Machine-learning estimates, not calculations

monoclinic HfO2, nearest-neighbor pair of nitrogen in place of one oxygen atom and manganese replacing a hafnium atom
functional: ML-HSE06
binding energy with pair and constituents neutral: 1.18 eV

SiC, interstitial As with charge -1, 4H
functional: estimated HSE06
migration barrier: 1.92 eV